Approximate values: calculated results with some random noise added.

Density functional theory with approximate r²SCAN puts the energy of segregation to the interface from within Si₀.₅Ge₀.₅ for Cl as an interstitial at the interface of Si0.5Ge0.5 on Ge(001) (1.55×10¹⁴ per cm²) (remark: the alloy is an ordered stand-in) at about 0.01 eV.
Approximate r²SCAN predicts the energy of segregation to the interface from within GaN for S in place of N at the interface of Al0.25Ga0.75N on GaN(0001) (2.85×10¹⁴ per cm²) to be about -0.04 eV.
If you need the ΔE_seg (bulk Si → interface) for Li as an interstitial at the interface of Si0.5Ge0.5 on Si(110) (1.19×10¹⁴ per cm²) (remark: the alloy is an ordered stand-in), approximate HSE06 gives -0.1 eV.
This section concerns Be replacing Ga or In at the interface of In₀.₂₅Ga₀.₇₅As grown on GaAs(001) (2D concentration of 1.56×10¹⁴ atoms per cm²), whose energy of segregation to the interface from within In₀.₂₅Ga₀.₇₅As in approximate r²SCAN is about -0.04 eV.
We consider the Si/Si₀.₇₅Ge₀.₂₅(001) heterostructure with Be replacing an interfacial Ge or Si atom (2D concentration of 0.83×10¹⁴ atoms per cm²) (remark: the alloy is an ordered stand-in), for which the approximate r²SCAN energy of segregation to the interface from within Si₀.₇₅Ge₀.₂₅ is 0.04 eV.
Approximate r²SCAN ΔE_seg (bulk Ge → interface) for the Na interstitial at the interface between Ge and the Si(110) substrate (2D concentration of 0.8×10¹⁴ atoms per cm²): 0.0 eV.
According to approximate r²SCAN, the energy of segregation to the interface from within GaAs for Cd replacing Al or Ga at the interface of Al₀.₂₅Ga₀.₇₅As grown on GaAs(001) (2D concentration of 0.78×10¹⁴ atoms per cm²) equals about -0.01 eV.
For the Si/Si₀.₇₅Ge₀.₂₅(001) heterojunction with O incorporated interstitially at the interface (2D concentration of 1.66×10¹⁴ atoms per cm²) (remark: the alloy is an ordered stand-in; a nearly equal site gives another shift), we find the approximate HSE06 ΔE_seg (bulk Si → interface) to be 0.05 eV.
The energy of segregation to the interface from within Al₀.₂₅Ga₀.₇₅As for Si replacing Al or Ga at the interface of Al₀.₂₅Ga₀.₇₅As grown on GaAs(001) (2D concentration of 1.56×10¹⁴ atoms per cm²), according to approximate HSE06, is -0.06 eV.
If approximate HSE06 is used for Cu_i at the GaAs/Ge(110) heterointerface (2D concentration of 1.46×10¹⁴ atoms per cm²) (remark: another sort of site lies lower), the resulting energy of segregation to the interface from within GaAs is -0.28 eV.
[approximate r²SCAN] The energy of segregation to the interface from within Si₀.₇₅Ge₀.₂₅ for beryllium substituted for germanium or silicon at the interface of Si₀.₇₅Ge₀.₂₅ grown on Si(110) (2D concentration of 1.19×10¹⁴ atoms per cm²) (remark: the alloy is an ordered stand-in) is 0.07 eV.
We consider tellurium substituted for germanium or silicon at the interface of Si₀.₅Ge₀.₅ grown on Si(111) (2D concentration of 1.95×10¹⁴ atoms per cm²) (remark: the alloy is an ordered stand-in), for which the approximate r²SCAN energy of segregation to the interface from within Si₀.₅Ge₀.₅ is about -0.05 eV.
In the approximate r²SCAN description of substitutional Sn on Ge or Si sites at the Ge/Si(111) interface (2D concentration of 1.95×10¹⁴ atoms per cm²), the ΔE_seg (bulk Ge → interface) is about -0.1 eV.
When Mg replacing Al or In at the interface of In₀.₅Al₀.₅As grown on InP(001) (2D concentration of 1.43×10¹⁴ atoms per cm²) is treated with approximate r²SCAN, the energy of segregation to the interface from within In₀.₅Al₀.₅As is about -0.01 eV.
